Estimated by a model fitted to DFT

compound; functional; remark; work of separation [J m-2]
face-centered cubic Ag(100) with a hexagonal PdTe(10-10) overlayer; ML-estimated r2SCAN+rVV10; -; 1.46
body-centered cubic Na(110) with a face-centered cubic Pb(111) overlayer; ML-estimated r2SCAN+rVV10; -; 0.8
Fm-3m ZrC(100) on Pnma Ni2Si(100); ML-estimated r2SCAN+rVV10; -; 3.23
B3 BeTe(100) with a hexagonal NiSb(10-11) overlayer; ML-estimated r2SCAN+rVV10; this method failed a lab check: work of separation; 1.45
rhombohedral perovskite PrAlO3(11-20) with a C-type Ho2O3(110) overlayer; ML-estimated r2SCAN+rVV10; -; 2.14
Ir(001) on Nb2C(01−12) (anti-CdI2 structure); ML-estimated r2SCAN+rVV10; this method has passed no lab check, and failed one on pairs that react; 4.98
rhombohedral RbLaO2(10-14) with a cubic YIr2(111) overlayer; ML-estimated r2SCAN+rVV10; this method failed a lab check: work of separation; 1.06
rhombohedral CuInO2(01-12) with a cubic AuZn(110) overlayer; ML-estimated r2SCAN+rVV10; this method failed a lab check: work of separation; 1.2
cubic Ge(100) with an antifluorite Ir2P(100) overlayer; ML-estimated r2SCAN+rVV10; this method failed a lab check: work of separation; 4.89
trigonal BaMg2Bi2(0001) with a thortveitite-type In2Si2O7(010) overlayer; ML-estimated r2SCAN+rVV10; -; 2.08
monoclinic AlNbO4(001) with a rhombohedral MoS2(0001) overlayer; ML-estimated r2SCAN+rVV10; -; 0.36
C2/c Nb2O5(100) on R-3 La4Ti3O12(0001); ML-estimated r2SCAN+rVV10; -; 0.97